TbFe3(BO3)4 (P3121), (10-10) surface, from the bulk band edges
functional: ML-HSE06
remark: 4f levels left out
ionization energy: 8.4 eV

(SiO2)0.787(P2O5)0.096(CaO)0.09(La2O3)0.028 glass
functional: ML-r2SCAN+rVV10
remark: a learned potential made the glass
density: 2.6 g/cm³

EuSi2 on Ge(110)
functional: ML-r2SCAN
interface energy: 0.1 J/m²

Rh(001)/rutile-structured MgF2(100)
functional: ML-r2SCAN+rVV10 with HSE06 band edges
electron barrier: 3.2 eV

CaTiO3 (Pnma), interstitial H
functional: an ML model of the study of a defect (r2SCAN, against HSE06's band edges)
remark: further charges may be stable
defect's formation energy in mid-gap, under the growth that favours it: 0.1 eV

H-terminated diamond(100)/Sr interface
functional: ML-r2SCAN
interface energy: 0.5 J/m²

TbY2Au2As4 (C2/m), neutral Tb vacancy, Tb-rich
functional: ML-r2SCAN
formation energy: 6.2 eV

Ag2ZnSnSeS3 (P2/m, #10), V_{S} center, Δμ at the growth limit of lowest defect ΔHf
functional: ML-r2SCAN+rVV10 with HSE06 band edges
remark: further charges may be stable
formation energy with Fermi level in mid gap: 1.3 eV

largely disordered TaTl on amorphous HfO2
functional: ML-r2SCAN
remark: a learned potential made the glass; this method failed a lab check
effective work function: 3.9 eV

Rb7LiSb2Te9 (C2/m, #12)
functional: ML-r2SCAN
formation energy: -0.9 eV/atom

Hf12PN15 (R3, #146), (12-32)-oriented surface
functional: ML-r2SCAN
ionization energy: 4.5 eV

BaMgSn2Se6 (P2_12_12_1, #19)
functional: ML-r2SCAN+rVV10
formation energy: -1.0 eV/atom